In(110)/BaMg₂As₂(10-11) junction by ML-r²SCAN+rVV10 → shortest film–substrate distance 2.83 Å
Ca2GaSn [Amm2] by ML-r2SCAN → elastic modulus c66 40.7 GPa
C16H11BrO2 [P-1] by ML-r²SCAN+rVV10 → estimated direct gap Eg^dir 2.76 eV
Mg18Zr4Ga15Sb5 [P42/mmc] by ML-r2SCAN → estimated band gap with SOC 0.00 eV
AgBr(100)/BSe(0001) (R3m) junction, fit 2 by ML-r²SCAN+rVV10 → shortest film–substrate distance 3.29 Å
La3 N1 O3 [R-3m] by ML-r2SCAN → energy separation ΔE to the next valence band 0.017 eV
Cu1 O1 Ta1 Th1 [P4/nmm] by ML-r2SCAN → reflectance at a wavelength of 550 nm 51.4 %
CoAg8F8 [R-3m] by ML-r2SCAN → transverse acoustic velocity 1.39 km/s
HgMgS (Hg content 62.5%)/InGaAs (In content 50%), coherently strained to (001)-oriented GaAs by ML-HSE06 with spin–orbit coupling → estimated band gap Eg of Hg₀.₆₂₅Mg₀.₃₇₅S 1.54 eV
Ga1 Mo6 Zr5 [Immm] by ML-r2SCAN → highest plasma frequency ωp in any direction 4.72 eV
glassy zinc aluminum tungsten oxide (Al/(Zn+Al+W) = 0.36, W/(Zn+Al+W) = 0.26) by ML-r²SCAN+rVV10 (remark: a learned potential made the glass) → bond length averaged over all bonds 1.873 Å
Np1 O12 Sc6 [R-3] by ML-r2SCAN → vibrational Helmholtz free energy at 100 K 66.4 meV/atom
Ba3CoNb2O9 [P-3m1] by ML-r²SCAN+U shifted to the HSE06 gap → estimated optical absorption onset relative to Eg 0.515 eV
Sr3LaAl4Si6B2 [P-3m1] by ML-r2SCAN → width of the energy range where the principal components of Re ε differ in sign 0.130 eV
Mn2ZrNi9 [P4/mmm] by ML-r2SCAN → highest plasma frequency ωp in any direction 4.01 eV
Al12 La3 Sc1 Ti2 [P6₃/mmc] by ML-r2SCAN → bulk resistivity times mean free path along the axis where the product is largest 33.8 ×10⁻¹⁶ Ω m²